Values estimated by a neural network for materials that may not exist (not first-principles results)

formula; symmetry; case; method; result
La2NiGeO6; P21/c; V_La⁰ center, La-rich; ML-r2SCAN+U; defect formation enthalpy ΔHf 12.47 eV
Ca3BiN(110) (Pm-3m)/PbSb2O6(10-11) (P-31m); -; -; ML-r2SCAN+rVV10 with HSE06 band edges; band offset VBM(Ca3BiN) − VBM(PbSb2O6) 3.08 eV